# Properties predicted by machine learning for materials that may not exist

When NbNi4Ca (F-43m) is calculated with ML-r2SCAN, the transport spin polarization P_t is 4 %.